Machine-learning estimates (not calculations)

When GePBr4 (space group Cmcm) is calculated with ML-r²SCAN+U, the vibrational free energy (298 K) is -60 meV/atom.